Surrogate-model predictions

compound & functional & remark & work of separation [J m⁻²] \\
\hline
hexagonal Ti2AlN (0001)/tetragonal Ta3B2 (110) interface & estimated r2SCAN+rVV10 & - & 5.41 \\
tetragonal TiAl (110)/orthorhombic Ru5Si3 (100) interface & estimated r2SCAN+rVV10 & - & 4.8 \\
orthorhombic MgSiN2 (010)/monoclinic Ta2O5 (100) interface & estimated r2SCAN+rVV10 & - & 2.78 \\
cubic LaSn3 (111)/cubic Rh2P (111) interface & estimated r2SCAN+rVV10 & - & 2.42 \\
Im-3m K(111) on R-3m Sb2Te2Se(0001) & estimated r2SCAN+rVV10 & this method failed a lab check: work of separation & 0.79 \\
cubic LuIr2 (110)/TaN (11-20) [P-62m] interface & estimated r2SCAN+rVV10 & - & 3.04 \\
cubic PrPt2 (100)/orthorhombic AlInN2 (100) [wurtzite (11-20)] interface & estimated r2SCAN+rVV10 & this method failed a lab check: work of separation & 2.92 \\
I-42d AgGaSe2(101) on P3m1 CuScS2(11-20) & estimated r2SCAN+rVV10 & - & 0.7 \\